ML-r2SCAN+rVV10 gives amorphous Ti67Hf33 oxide (remark: a learned potential made the glass) a mass per unit volume of 5.9 g/cm^3. ML-r2SCAN+rVV10 gives a-Ge0.88P0.1Ba0.02OxNy (N/(N+O) = 0.13) (remark: a learned potential made the glass) a mass per unit volume of 3.9 g/cm^3. ML-r2SCAN+rVV10 predicts that amorphous Ti72Ge28 oxide (remark: a learned potential made the glass) has a mass per unit volume of 3.9 g/cm^3. ML-r2SCAN+rVV10 gives a-As6Te74Ti20 (remark: a learned potential made the glass) a mass per unit volume of 5.3 g/cm^3. ML-r2SCAN+rVV10 predicts that a-Al0.58Ge0.32Ca0.08Ti0.02O1.63 (remark: a learned potential made the glass) has a mass per unit volume of 3.7 g/cm^3. ML-r2SCAN+rVV10 gives a-Ge14Se54Te32 (remark: a learned potential made the glass) a mass per unit volume of 4.8 g/cm^3. ML-r2SCAN meta-GGA gives Ir79Ni10P11 metallic glass (remark: a learned potential made the glass) a mass per unit volume of 16.0 g/cm^3. ML-r2SCAN meta-GGA gives B26Co21Ni20Zr33 metallic glass (remark: a learned potential made the glass) a mass per unit volume of 7.2 g/cm^3. ML-r2SCAN+rVV10 gives a-Hf0.65La0.35OxNy (N/(N+O) = 0.46) (remark: a learned potential made the glass) a mass per unit volume of 8.4 g/cm^3. ML-r2SCAN+rVV10 predicts that a-Y0.64Mg0.36O1.32 (remark: a learned potential made the glass) has a mass per unit volume of 4.5 g/cm^3. ML-r2SCAN+rVV10 predicts that a-La0.49Sc0.35Hf0.16OxNy (N/(N+O) = 0.11) (remark: a learned potential made the glass) has a mass per unit volume of 6.1 g/cm^3. ML-r2SCAN+rVV10 predicts that amorphous Te69Ti17Zr14 oxide (remark: a learned potential made the glass) has a mass per unit volume of 5.2 g/cm^3. ML-r2SCAN+rVV10 gives a-Y0.67Nb0.25Zr0.08O1.79 (remark: a learned potential made the glass) a mass per unit volume of 5.2 g/cm^3. ML-r2SCAN meta-GGA gives amorphous Cr40B23Ta18Zr19 (remark: a learned potential made the glass) a mass per unit volume of 8.5 g/cm^3. ML-r2SCAN+rVV10 gives amorphous Bi46Ti39Al15 oxide (remark: a learned potential made the glass) a mass per unit volume of 6.5 g/cm^3. ML-r2SCAN+rVV10 gives a-As37Se31Ti32 (remark: a learned potential made the glass) a mass per unit volume of 4.7 g/cm^3.